Estimates, from a fitted model

ML-estimated band gap [eV]
MgBaTe2 2.6
EuSnHgSe4 1.8
SrCa1.96La0.04Sb2 (P-3m1) 1.6
Rb2Sn2Zn3S8 2.8
TiCo0.58Ni0.42O3 2.2
Cs0.01Rb0.99H 4.8
CaCrAlO4 3.3
Sn0.9In0.1Te 0.26